ML-DFT (r2SCAN) gives tetragonal La2Rh4InSb3 (P-4m2) a states at Fermi level with spin-orbit coupling of 0.60 per eV per atom.
ML-DFT (r2SCAN) gives triclinic ScSr6 (P-1) a resistivity times mean free path along worst axis of 57 ×10⁻¹⁶ Ω m².